Estimated by a model fitted to DFT

According to surrogate HSE06, a nearest-neighbor pair of Si substituting for Al and substitutional In on the La sublattice in rhombohedral perovskite LaAlO3 has a binding energy associated with In_La(+1) + Si_Al(+1) → In_La–Si_Al(+2) of -0.04 eV.
According to ML-predicted HSE06, the P_Ti-Cu_i pair in anatase TiO2 (I41/amd) has a binding energy in the neutral charge state of 0.77 eV.
According to ML-predicted HSE06, a complex of La substituting for Zn and N at a S site in zinc-blende ZnS has a binding energy (positive if they attract) (Fermi level at the valence band's top) of 0.62 eV.
At the ML-HSE06 level, a molybdenum atom occupying a carbon site next to a sulfur atom occupying a carbon site in 3C-SiC shows a complex binding energy with E_F at the valence band's top of -1.61 eV.
According to ML-HSE06, the 1NN complex of an extra Li atom between lattice sites with one Nb atom in place of a host Si atom in orthorhombic Si2N2O has a binding energy (positive if they attract) (Nb_Si(-1) + Li_i(-1) → Nb_Si–Li_i(-2)) of 0.12 eV.
At the estimated HSE06 level, a nearest-neighbor pair of a Mg atom occupying a B site and a Mg atom occupying a B site in zinc-blende BAs shows a binding energy of the complex formed via Mg_B(-1) + Mg_B(-1) + 2 h⁺ → Mg_B–Mg_B(0) of 0.11 eV.
According to ML-predicted HSE06, a nearest-neighbor pair of Sr replacing a Si atom and Ba substituting for Zr in zircon-type ZrSiO4 has an energy released by the reaction Ba_Zr(-2) + Sr_Si(0) → Ba_Zr–Sr_Si(-2) of 1.15 eV.
According to ML-estimated HSE06, the first-neighbour pair formed by one B atom in place of a host Si atom and a single Na atom replacing Si in α-quartz SiO2 has an energy lowering upon pairing, B_Si(-1) + Na_Si(-1) → B_Si–Na_Si(-2) of 0.87 eV.
According to ML-estimated HSE06, the Ba_Al-Ba_Al pair in wurtzite AlN (P63mc) has a Fermi-level-dependent binding energy at the conduction band's bottom of -0.06 eV.
According to ML-predicted HSE06, interstitial Fe beside an Al atom occupying a Si site in β-Si3N4 has a binding energy (positive if they attract) (Fermi level at mid-gap) of 0.86 eV.
At the estimated HSE06 level, a nearest-neighbor pair of interstitial K and interstitial H in HfZrO4 (Pc) (an ordered alloy) shows a binding energy for E_F pinned at mid-gap of -0.07 eV.
At the ML-HSE06 level, Bi at a site normally held by Ge next to the Cl_i defect in germanium shows a binding energy (positive if they attract) (Fermi level at the conduction band's bottom) of 0.41 eV.
According to ML-predicted DFT-HSE06, a complex of substitutional Sb and a vanadium interstitial defect in c-silicon has a binding energy (positive if they attract) (Sb_Si(+1) + vanadium_i(0) + e⁻ → Sb_Si–vanadium_i(0)) of 0.34 eV.
According to surrogate HSE06, a complex of the In-on-La substitution and a single C atom replacing O at nearest-neighbour separation in hexagonal La2O3 (P-3m1) has a binding energy (attraction positive) for C_O(-2) + In_La(0) → C_O–In_La(-2) of 0.89 eV.
According to ML-estimated HSE06, Sn on Zr's site next to Sn on Zr's site in monoclinic ZrO2 has a binding energy at E_F = mid-gap of 0.12 eV.
At the surrogate HSE06 level, Fe on Hf's site next to interstitial Li in monoclinic HfO2 shows a binding energy for Fe_Hf(+1) + Li_i(+1) → Fe_Hf–Li_i(+2) of 0.02 eV.